RhNbO4 (space group I41md) was studied in ML-r2SCAN shifted to the HSE06 gap, where its predicted excess of the optical onset over the energy gap equals 0.24 eV.
Within ML-r2SCAN+rVV10 shifted to the HSE06 gap, UI₂H₂ (space group P2/m) is found to have a predicted excess of the optical onset over the energy gap of 0.10 eV.
UIn₂SnI₈ (space group P2/m) was studied in ML-r2SCAN+rVV10 shifted to the HSE06 gap, where its predicted excess of the optical onset over the energy gap equals 0.15 eV.
TiZnCl₆ (space group C2) was studied in ML-r2SCAN+rVV10 shifted to the HSE06 gap, where its predicted excess of the optical onset over the energy gap equals 0.11 eV.
Within ML-r2SCAN shifted to the HSE06 gap, NiZr₄As₆O₂₄ (space group R3̄) is found to have a predicted excess of the optical onset over the energy gap of 0.18 eV.
Within ML-r2SCAN+rVV10 shifted to the HSE06 gap, CuTiO₅Te (space group Pnn2) is found to have a predicted excess of the optical onset over the energy gap of 0.11 eV.
CsRb3Zr2Cl12 (space group Pmn21) was studied in ML-r2SCAN+rVV10 shifted to the HSE06 gap, where its predicted excess of the optical onset over the energy gap equals 0.07 eV.
Within ML-r2SCAN shifted to the HSE06 gap, Sr₄H₇ (space group Pm) is found to have a predicted excess of the optical onset over the energy gap of 0.27 eV.
TiCdP₂PtO₁₀ (space group P1̄) was studied in ML-r2SCAN shifted to the HSE06 gap, where its predicted excess of the optical onset over the energy gap equals 0.20 eV.
Within ML-r2SCAN+U+rVV10 shifted to the HSE06 gap, NiSc2O4 (space group R-3m) is found to have a predicted excess of the optical onset over the energy gap of 0.28 eV.
Within ML-r2SCAN shifted to the HSE06 gap, CdCa₂SrF₈ (space group Pmmm) is found to have a predicted excess of the optical onset over the energy gap of 0.57 eV.
Within ML-r2SCAN shifted to the HSE06 gap, CsGaMo2O8 (space group I222) is found to have a predicted excess of the optical onset over the energy gap of 0.07 eV.
Fr₂GeCl₅ (space group P4/mmm) was studied in ML-r2SCAN+rVV10 shifted to the HSE06 gap, where its predicted excess of the optical onset over the energy gap equals 0.35 eV.
Na5PaS5 (space group C2) was studied in ML-r2SCAN+rVV10 shifted to the HSE06 gap, where its predicted excess of the optical onset over the energy gap equals 0.14 eV.
Within ML-r2SCAN+U+rVV10 shifted to the HSE06 gap, TbCsH₂Cl₈ (space group P1̄) (remark: 4f levels left out) is found to have a predicted excess of the optical onset over the energy gap of 0.11 eV.
Within ML-r2SCAN shifted to the HSE06 gap, InSrLiS₃ (space group Pnma) is found to have a predicted excess of the optical onset over the energy gap of 0.14 eV.
K3CoO3 (space group Cmcm) was studied in ML-r2SCAN shifted to the HSE06 gap, where its predicted excess of the optical onset over the energy gap equals 0.05 eV.
Within ML-r2SCAN shifted to the HSE06 gap, Cd₂LiCs₃H₈ (space group P3̄m1) is found to have a predicted excess of the optical onset over the energy gap of 0.23 eV.
Within ML-r2SCAN+U shifted to the HSE06 gap, Pu4CrPO10 (space group Pm) is found to have a predicted excess of the optical onset over the energy gap of 0.07 eV.
MnRhO₃ (space group P1̄) was studied in ML-r2SCAN+U shifted to the HSE06 gap, where its predicted excess of the optical onset over the energy gap equals 0.11 eV.
FeBeSiO₄ (space group R3) was studied in ML-r2SCAN+U shifted to the HSE06 gap, where its predicted excess of the optical onset over the energy gap equals 0.28 eV.
Ba₃S₂Se (space group Immm) was studied in ML-r2SCAN+rVV10 shifted to the HSE06 gap, where its predicted excess of the optical onset over the energy gap equals 0.17 eV.
Within ML-r2SCAN+rVV10 shifted to the HSE06 gap, GeH₇CuN₉ (space group C2/c) is found to have a predicted excess of the optical onset over the energy gap of 0.10 eV.
Within ML-r2SCAN shifted to the HSE06 gap, SnSi₂O₅ (space group C2) is found to have a predicted excess of the optical onset over the energy gap of 0.27 eV.